Estimates, from a fitted model

ML-estimated thermal conductivity κ [W/(m K)]:
Ge3ZrC2S2O9 | 3.61
Rh2RuSbSm2Ti | 8.1
HfCrAs | 4.33
Cu2C | 25.9
Rb2H4MoO6 | 1.06
CuZnO2 | 6.4
Yb3IO7 | 2.00
La1.982BeCr0.018O4 | 2.93